Estimates, from a fitted model

For each compound: ML-estimated modulus of rigidity [GPa]; ML-estimated tensile modulus [GPa]; ML-estimated highest Γ-point phonon frequency [cm⁻¹]
TaC₀.₉₁₆₃N₀.₀₇₉₇ | 216 506 680
Li₅SiB₂ (space group I4/mcm) | 33.3 79 779
KCl₀.₇F₀.₃ | 11.0 27.6 196
FeDy₃Ge₂ | 48.0 122 221
Cu₃NaP₄H₈NO₁₆ | 20.5 53 2986
Al₀.₇₅₂Ga₀.₀₄₈Co₆.₃₂W₀.₈₈ | 100 264 311
NbZrTe | 41.6 105 238
Mn₄Sb₉.₂₁Co₂.₇₉ (space group Im3̄) | 43.9 110 236
FeZrCr | 58 156 302
Co₂O₃ (space group Fdd2) | 103 271 683
Zn3AlCN | 73 183 735
CuEu₃Se₄ | 26.0 65 168
Mn₀.₉₈Mg₀.₀₀₉₇Cu₀.₀₀₀₃Ca₀.₀₁CO₃ | 47.8 116 1437
Mg₂O₄Pb | 65 165 637
Sm0.4Nd1.6CaAl2O7 | 105 250 760
Rb₀.₁ErTl₀.₉Ga₄O₈ | 41.3 109 839
CuRb₃Br₅ | 5.5 14.4 213
WK₃F₉ | 13.1 33.3 666
Ga₄VDy | 65 158 270
Cu₂RbSbTe₄ (space group Ama2) | 11.8 30.2 196
Cl4CoCs3O3S | 7.6 19.5 891
Ni₂ZrBi₂Ba | 30.1 78 221
V₃Se | 94 244 342
InZr₃C₂ | 100 238 578
Nb₀.₈₆Ni₀.₇SbPt₀.₃ | 55 146 264
Sr₂SbS₂ | 22.4 57 304
ZnPt2 | 69 189 216
CsMg2 | 6.6 16.0 225
Sr2Zn0.1Cu0.9O6H6 | 30.7 79 3494
InZn₃PF₁₂ | 20.0 52 771
InSiCu₂ | 40.6 109 288
Si₀.₉₂Sn₀.₀₈ | 56 135 516